Calculated results with some random noise added

Task: estimate the approximate DFT-HSE06 result for Al on Hf's site next to Ta on Hf's site in HfO2 (space group Pca21).
Answer: (−/0) acceptor level below the conduction band 0.76 eV